# Surrogate-model predictions for known or invented materials

1. Ag2Sb3S6 (20-1) in C2/m: ML-r2SCAN electron work function 5.0 eV